Estimates for ideal, clean interfaces

With surrogate r2SCAN+rVV10, we obtain for TiSi2 (001) [Fddd]/cubic TiIr3 (111) a work of separation of 5.3 J/m².
Calculations on hexagonal YSi2 (10-11)/3C-Ag (110) with surrogate r2SCAN+rVV10 yield a work of separation of 1.6 J/m².
Calculations on Pnma SrY2O4(100) on F-43m InP(110) with surrogate r2SCAN+rVV10 yield a work of separation of 0.5 J/m².
Calculations on tetragonal Ta2Si (101)/rhombohedral NaRhO2 (10-14) with surrogate r2SCAN+rVV10 (remark: this method failed a lab check: work of separation) yield a work of separation of 3 J/m².
With surrogate r2SCAN+rVV10, we obtain for B1 CdO (100)/tetragonal FeF2 (110) a work of separation of 1 J/m².
Calculations on Imma BaAg2(011) on Pnma SrZnO2(001) with surrogate r2SCAN+rVV10 (remark: this method failed a lab check: work of separation) yield a work of separation of 1.4 J/m².
Calculations on α-Ti3AlC2 (0001)/L12 Ni3Si (111) with surrogate r2SCAN+rVV10 yield a work of separation of 4.7 J/m².
Calculations on I23 Bi12GeO20(110) on Pnma GdScO3(001) with surrogate r2SCAN+rVV10 yield a work of separation of 1.1 J/m².
With surrogate r2SCAN+rVV10, we obtain for orthorhombic CsPbBr3 (010)/cubic KMgF3 (110) a work of separation of 0.4 J/m².
With surrogate r2SCAN+rVV10, we obtain for fcc Cu (110)/anti-ThCr2Si2-type Gd2BiO2 (001) a work of separation of 2.3 J/m².
Calculations on B2 NdCd (110)/β-Ta2N (10-10) with surrogate r2SCAN+rVV10 yield a work of separation of 3 J/m².
Calculations on orthorhombic Pt2Ge3 (201)/CrSi2-type TaGe2 (10-10) with surrogate r2SCAN+rVV10 yield a work of separation of 2.6 J/m².